Output of a DFT surrogate for known or invented materials (not first-principles results).

[ML-r2SCAN+rVV10 shifted to the HSE06 gap] Cs₂RuCl₆ (Fm-3m, No. 225): onset of direct absorption at 1 per μm = 2.01 eV
[ML-r2SCAN+rVV10 shifted to the HSE06 gap] Ag₃AlTe₃ (P2₁/c, No. 14): onset of direct absorption at 1 per μm = 1.60 eV
[ML-r2SCAN+rVV10 shifted to the HSE06 gap] GaB₂H₆ (Ibam, No. 72): onset of direct absorption at 1 per μm = 5.55 eV
[ML-r2SCAN shifted to the HSE06 gap] Ca3Mg3Si6H4O20 (P-1): onset of direct absorption at 1 per μm = 7.67 eV
[ML-r2SCAN+rVV10 shifted to the HSE06 gap] KTlIn₂Te₄ (I422, No. 97): onset of direct absorption at 1 per μm = 2.08 eV
[ML-r2SCAN shifted to the HSE06 gap] Lu₂BiAuO₆ (P-1, No. 2): onset of direct absorption at 1 per μm = 3.00 eV
[ML-r2SCAN shifted to the HSE06 gap] ScAgOS (Pcca): onset of direct absorption at 1 per μm = 3.18 eV
[ML-r2SCAN shifted to the HSE06 gap] FrRhH₆ (R-3, No. 148): onset of direct absorption at 1 per μm = 3.44 eV